Task: estimate the ML-r2SCAN result for the (01-11) surface of YMgRh2Si2 (P-3m1).
Answer: surface energy 1.4 J/m2

Q: What does ML-r2SCAN give for a (001)-oriented surface of tetragonal SrCuZn6 (#123)?
A: The surface energy is 1.0 J/m2.

Q: What does ML-PBEsol give for a (221)-oriented surface of orthorhombic Sr2Cu2Zn (#65)?
A: The surface energy is 0.7 J/m2.

Task: estimate the ML-r2SCAN result for a (100)-oriented surface of cubic HfVCl6 (#225).
Answer: surface energy 0.2 J/m2